Properties predicted by machine learning for possibly hypothetical materials (not calculations):

* Ba4Cr2NbS9 (#150), T = 300 K: ML-r2SCAN+rVV10 lattice thermal conductivity without isotope scattering 1.88 W/mK
* Ca2ZrHfGe2O10 (#2): ML-r²SCAN ε_inf 3.64
* Pd3Au2Zn (Cmmm): ML-HSE06 predicted E_g 0.00 eV
* LiAg11V12F72 (#12): ML-r²SCAN hole effective mass m_h* 11.5 m₀
* P63/mcm Nb5N6(0001) on I4/mmm Pt2Si(101): ML-r2SCAN+rVV10 (remark: this method failed a lab check) ideal work of separation (W_sep) 2.35 J/m²
* Al22.4B17.6O60 glass: ML-r2SCAN+rVV10 (remark: a learned potential made the glass) formation energy relative to the pure elements -2.90 eV atom⁻¹
* Pt3Si on 3C-SiC(110): ML-r2SCAN with HSE06 band edges (remark: this method failed a lab check) electron barrier height 0.57 eV
* CsSmZnS3 (Cmcm), (010) surface, from the bulk band edges: ML-r2SCAN+rVV10 (remark: 4f levels left out) VBM depth below vacuum 3.50 eV
* Si30.7Zn12.6O22.1N34.6 glass: ML-r²SCAN (remark: a learned potential made the glass) static relative permittivity 8.8
* Al4C2SeS (#156), Vac(S) migration, ion charge: -2, path: the easiest: ML-r2SCAN+rVV10 on a learned potential's paths activation energy for migration 2.54 eV
* Ca6NbBr13O4 (Pmc21): ML-r2SCAN+rVV10 hole effective mass m_h* 7.7 m₀
* NbB(010) on YN(100): ML-r2SCAN+rVV10 (remark: this method failed a lab check) ideal work of separation (W_sep) 2.34 J/m²
* Sc2Cu2Ga (#71), (001) facet: ML-r²SCAN surface energy 1.44 J/m²
* Si25.9Al6.7Y6.7O38.2N22.5 glass: ML-r2SCAN with HSE06's shift (remark: a learned potential made the glass; this method failed a lab check) predicted optical gap E_opt from Tauc extrapolation 4.97 eV
* Na5LiB6O12 (C2): an ML model of a calculation of effective masses (r2SCAN on HSE06's structure, without spin-orbit coupling) avg. m_h* 11.9 m₀
* BaPd(010) on rhombohedral LaAlO3(10-14): ML-r2SCAN+rVV10 (remark: this method failed a lab check) ideal work of separation (W_sep) 0.72 J/m²